Estimates for ideal, clean interfaces

According to estimated r2SCAN+rVV10, a film of Hf2Si(001) [I4/mcm] on AgScSe2(10-10) [P-3m1] (remark: this method failed a lab check: work of separation) has a work of separation of 2.66 J/m².

According to estimated r2SCAN+rVV10, a film of ZrSi2(010) [Cmcm] on WSi2(001) [I4/mmm] has a work of separation of 3.58 J/m².

According to estimated r2SCAN+rVV10, a film of BaSnF6(11-20) [R-3] on MoTe2(0001) [P63/mmc] has a work of separation of 0.28 J/m².

According to estimated r2SCAN+rVV10, a film of Y3Ge5(001) [Fdd2] on V3B4(001) [Immm] has a work of separation of 4.43 J/m².

At the estimated r2SCAN+rVV10 level, a film of RhTe(10-10) [P63/mmc] on AlInAs2(112) [P-4m2] [zincblende (110)] (remark: this method failed a lab check: work of separation) shows a work of separation of 1.12 J/m².

At the estimated r2SCAN+rVV10 level, a film of BiOF(001) [P4/nmm] on Mg2Si(111) [Fm-3m] shows a work of separation of 1.09 J/m².

At the estimated r2SCAN+rVV10 level, a film of InF3(01-12) [R-3c] on BaSiN2(010) [Cmce] shows a work of separation of 0.77 J/m².

At the estimated r2SCAN+rVV10 level, a film of ScTe(10-10) [P63/mmc] on Co2MnSi(111) [Fm-3m] shows a work of separation of 2.05 J/m².

According to estimated r2SCAN+rVV10, a film of LaInO3(001) [Pnma] on BaZnF4(010) [Cmc21] has a work of separation of 1.09 J/m².

At the estimated r2SCAN+rVV10 level, a film of Ir3Si4(100) [Pnma] on BaSrTi2O6(110) [I4mm] [perovskite (100)] (remark: this method failed a lab check: work of separation) shows a work of separation of 1.93 J/m².

According to estimated r2SCAN+rVV10, R-3m LiPb(01-12) on P63mc AlN(11-20) (remark: this method failed a lab check: work of separation) has a work of separation of 0.95 J/m².

According to estimated r2SCAN+rVV10, Fd-3m ScNi2(100) on Fm-3m Co(100) has a work of separation of 4.39 J/m².